Values estimated by a neural network.

Task: estimate the ML-r²SCAN+rVV10 result for ML HfS2/ZrSiS.
Answer: work per unit area to rigidly separate the interface 0.26 J/m2

Task: estimate the ML-r²SCAN+rVV10 result for monolayer HfSe2 on Sn(100).
Answer: work per unit area to rigidly separate the interface 0.40 J/m2

Task: estimate the ML-r²SCAN+rVV10 result for ML SnO/Pd(110).
Answer: work per unit area to rigidly separate the interface 2.58 J/m2

Task: estimate the ML-r²SCAN+rVV10 result for ML PdS2/Tl(0001).
Answer: work per unit area to rigidly separate the interface 0.52 J/m2